Surrogate-model predictions

P63/m Si3N4(10-10) on P63/mmc BaAgP(0001)
functional: surrogate r2SCAN+rVV10
work of separation W<sub>sep</sub>: 1.4 J/m^2

rhombohedral NiS(11-20)/α-Pa(101)
functional: surrogate r2SCAN+rVV10
work of separation W<sub>sep</sub>: 4.16 J/m^2